Output of a DFT surrogate

We ran ML-r2SCAN+rVV10 on a two-layer Sb<sub>2</sub>TeS<sub>2</sub> slab (remark: this method failed a lab check) and found that its work of adhesion is 0.30 J m⁻².
We ran ML-r2SCAN on Cd<sub>2</sub>RbCs<sub>2</sub>F<sub>7</sub> (I4/mmm) and found that its rigidity modulus is 19 GPa.
When As_Se in BeAg2GeSe4 (I-4, no. 82) is calculated with ML-HSE06 (remark: further charges may be stable), the transition level ε(-/0) measured from the VBM is 0.9 eV.
We ran ML-HSE06+SOC on GaSb<sub>0.4375</sub>As<sub>0.5625</sub>/CdTe<sub>0.25</sub>S<sub>0.75</sub>, (001) orientation, at the in-plane lattice constant of InP (remark: this method failed a lab check) and found that its conduction band offset of the second layer with respect to the first layer is -0.3 eV.
We ran ML-r2SCAN+rVV10 with HSE06 band edges on the TiTe<sub>2</sub>/1L-WSi<sub>2</sub>N<sub>4</sub> junction (remark: this method failed a lab check) and found that its n-type Schottky barrier is 2.0 eV.
We ran ML-HSE06+SOC on In<sub>0.625</sub>Al<sub>0.1875</sub>Ga<sub>0.1875</sub>As/MgS, (001) orientation, at the in-plane lattice constant of InP (remark: this method failed a lab check) and found that its conduction band offset of the second layer with respect to the first layer is 1.0 eV.
We ran ML-r2SCAN on MoO2(SeO3) (Cc) and found that its m<sub>e</sub>* is 2.3 m_0.
We ran ML-r2SCAN on TiLaSbO<sub>6</sub> (P-31c) (remark: without LO-TO splitting) and found that its maximum zone-center phonon frequency (no LO-TO splitting) is 703 cm⁻¹.